Estimated by a model fitted to DFT

{"formula": "P4/mmm TaRu(101) on Fm-3m HfO2(111)", "xc": "ML-estimated r²SCAN+rVV10", "remark": "this method failed a lab check: work of separation", "work of separation [J m-2]": 2.17}
{"formula": "I-42d ZnSnSb2(110) on Fm-3m Na2S(110)", "xc": "ML-estimated r²SCAN+rVV10", "work of separation [J m-2]": 0.84}
{"formula": "cubic CoSi (111) grown on rhombohedral Ba3Nb2O8 (0001)", "xc": "ML-estimated r²SCAN+rVV10", "remark": "this method failed a lab check: work of separation", "work of separation [J m-2]": 0.9}
{"formula": "hexagonal Nb4AlC3 (0001) grown on cubic HfW2 (110)", "xc": "ML-estimated r²SCAN+rVV10", "work of separation [J m-2]": 4.67}
{"formula": "orthorhombic Ta3N5 (001) grown on cubic CuCl (110)", "xc": "ML-estimated r²SCAN+rVV10", "work of separation [J m-2]": 1.29}
{"formula": "hexagonal MnBi (10-10) grown on cubic Sc3InN (100)", "xc": "ML-estimated r²SCAN+rVV10", "work of separation [J m-2]": 1.52}
{"formula": "B2 PrMg (100) grown on bcc V (100)", "xc": "ML-estimated r²SCAN+rVV10", "work of separation [J m-2]": 2.66}
{"formula": "CsCl-type TbZn (111) grown on rhombohedral KErTe2 (10-14)", "xc": "ML-estimated r²SCAN+rVV10", "remark": "this method failed a lab check: work of separation", "work of separation [J m-2]": 1.38}
{"formula": "MAX-phase V2GaC (0001) grown on trigonal PtSe2 (0001)", "xc": "ML-estimated r²SCAN+rVV10", "work of separation [J m-2]": 2.51}
{"formula": "orthorhombic Nb2B3 (010) grown on orthorhombic NbB (010)", "xc": "ML-estimated r²SCAN+rVV10", "work of separation [J m-2]": 7.11}
{"formula": "cubic HfW2 (100) grown on rhombohedral Bi2Te3 (0001)", "xc": "ML-estimated r²SCAN+rVV10", "remark": "this method failed a lab check: work of separation", "work of separation [J m-2]": 2.82}
{"formula": "Pnnm PtGe2(110) on C2/m Nb2Se(001)", "xc": "ML-estimated r²SCAN+rVV10", "work of separation [J m-2]": 1.11}